Machine-learning estimates, not calculations

At the ML-predicted r²SCAN+rVV10 level, Fm-3m Co2FeSi(111) on P21/m NbSe3(001) shows a W_sep of 1.89 J/m^2.

According to ML-predicted r²SCAN+rVV10, Fm-3m Ag (111)/I4/mcm Mo5Ge3 (110) has a W_sep of 2.5 J/m^2.

At the ML-predicted r²SCAN+rVV10 level, Cmcm ZrSi2 (001)/I4_1/amd Sn (110) shows a W_sep of 1.56 J/m^2.

According to ML-predicted r²SCAN+rVV10, C2/m CuAl (10-1)/Pm-3m CoAl (100) has a W_sep of 5.34 J/m^2.

According to ML-predicted r²SCAN+rVV10, Pbam Ti9Se2 (010)/Fm-3m TaC (100) has a W_sep of 2.23 J/m^2.

According to ML-predicted r²SCAN+rVV10, I4/mcm Ta2Si (112)/P4_2/mnm GeO2 (101) (remark: this method failed a lab check: work of separation) has a W_sep of 3.28 J/m^2.

At the ML-predicted r²SCAN+rVV10 level, Im-3m W(110) on P-3m1 Sm2O2S(0001) (remark: this method failed a lab check: work of separation) shows a W_sep of 2.08 J/m^2.

At the ML-predicted r²SCAN+rVV10 level, Pbcn Mo2C (101)/I4/mmm Rb2HgO2 (110) (remark: this method failed a lab check: work of separation) shows a W_sep of 1.88 J/m^2.

At the ML-predicted r²SCAN+rVV10 level, Pnnm CuSe2 (010)/R-3c Fe2O3 (01-12) (remark: this method failed a lab check: work of separation) shows a W_sep of 0.63 J/m^2.

According to ML-predicted r²SCAN+rVV10, P4/mmm TaRu (101)/I4_1/a SrMoO4 (101) (remark: this method failed a lab check: work of separation) has a W_sep of 1.07 J/m^2.

According to ML-predicted r²SCAN+rVV10, Pm-3m TlCl (100)/Fm-3m HoN (100) has a W_sep of 0.39 J/m^2.

At the ML-predicted r²SCAN+rVV10 level, Pm-3m MgAu (111)/P6/mmm HfB2 (10-11) shows a W_sep of 2.36 J/m^2.

At the ML-predicted r²SCAN+rVV10 level, Pm-3m ScAl3 (100)/P4_2/mnm V8N (100) shows a W_sep of 4.2 J/m^2.

According to ML-predicted r²SCAN+rVV10, Cmcm YGe3(010) on Pm-3m FeNi3(100) has a W_sep of 4.07 J/m^2.

According to ML-predicted r²SCAN+rVV10, P6_3/mmc La (0001)/Im-3m K (111) has a W_sep of 0.58 J/m^2.

According to ML-predicted r²SCAN+rVV10, Fm-3m TaC (100)/P6_3/mmc Re (10-11) has a W_sep of 4.06 J/m^2.